Surrogate-model predictions

estimated r2SCAN+rVV10 predicts that P6/mmm BaAg5(0001) on Fm-3m KI(100) (remark: this method failed a lab check: work of separation) has a work of separation of 0.4 J/m².

estimated r2SCAN+rVV10 gives a film of RbF(100) [Fm-3m] on KAlF4(001) [P4/mbm] a work of separation of 0.2 J/m².

estimated r2SCAN+rVV10 gives a film of Hf2Si(211) [I4/mcm] on CrB(010) [Cmcm] a work of separation of 4.8 J/m².

estimated r2SCAN+rVV10 predicts that a film of PbSb2O6(11-20) [P-31m] on MoS2(0001) [P63/mmc] has a work of separation of 0.3 J/m².

estimated r2SCAN+rVV10 gives a film of ThRh3(110) [Pm-3m] on CdGeAs2(101) [I-42d] (remark: this method failed a lab check: work of separation) a work of separation of 3.2 J/m².

estimated r2SCAN+rVV10 gives a film of Cu2ZnGeSe4(101) [I-42m] on SrCN2(11-20) [R-3m] a work of separation of 1.2 J/m².

estimated r2SCAN+rVV10 predicts that Pnma ZrGe(010) on P42/mnm IrO2(100) has a work of separation of 3.9 J/m².

estimated r2SCAN+rVV10 gives the CoAl(110)–NbN(110) interface (remark: this method has passed no lab check, and failed one on pairs that react) a work of separation of 3.3 J/m².

estimated r2SCAN+rVV10 gives a film of Sc3InN(100) [Pm-3m] on TiTc(100) [Pm-3m] a work of separation of 5 J/m².

estimated r2SCAN+rVV10 predicts that a film of CoSi(100) [P213] on SrGa4(103) [I4/mmm] has a work of separation of 2.3 J/m².

estimated r2SCAN+rVV10 gives the Sb(0001)–YAlO3(010) interface (remark: this method failed a lab check: a work of adhesion's change between two substrates) a work of separation of 0.9 J/m².

estimated r2SCAN+rVV10 predicts that a film of 4H SiC(0001)A on GaN(0001)B [P63mc] has a work of separation of 6.5 J/m².

estimated r2SCAN+rVV10 predicts that a film of AuSn4(010) [Ccce] on VN(100) [Fm-3m] has a work of separation of 0.9 J/m².

estimated r2SCAN+rVV10 predicts that a film of LaH2(110) [Fm-3m] on BaZrO3(110) [Pm-3m] (remark: this method failed a lab check: work of separation) has a work of separation of 1.4 J/m².

estimated r2SCAN+rVV10 gives a film of Rb2Te(110) [Fm-3m] on CoCr2O4(110) [Fd-3m] a work of separation of 1.1 J/m².

estimated r2SCAN+rVV10 gives a film of CeO2(111) [Fm-3m] on CaCd2As2(0001) [P-3m1] a work of separation of 0.6 J/m².

estimated r2SCAN+rVV10 gives a film of TiSi2(010) [Fddd] on HoAs(100) [Fm-3m] a work of separation of 1.5 J/m².

estimated r2SCAN+rVV10 predicts that a film of TiSi(001) [Pnma] on AgCd2GaS4(100) [Pmn21] (remark: this method failed a lab check: work of separation) has a work of separation of 1.2 J/m².

estimated r2SCAN+rVV10 gives a film of Zr2Ni(110) [I4/mcm] on MoSi2(110) [I4/mmm] a work of separation of 3.8 J/m².

estimated r2SCAN+rVV10 predicts that a film of Ag(110) [Fm-3m] on SrRuO3(100) [Pnma] has a work of separation of 1.4 J/m².

estimated r2SCAN+rVV10 gives a film of GaAs(110) [F-43m] on FeSe2(101) [Pnnm] a work of separation of 0.8 J/m².

estimated r2SCAN+rVV10 predicts that a film of FeNi3(110) [Pm-3m] on TaN(10-10) [P-62m] has a work of separation of 4 J/m².

estimated r2SCAN+rVV10 gives a film of Nb2AlC(10-10) [P63/mmc] on NbAs2(001) [C2/m] a work of separation of 2.3 J/m².

estimated r2SCAN+rVV10 gives a film of Sn(110) [I41/amd] on PdGe(101) [Pnma] a work of separation of 1.8 J/m².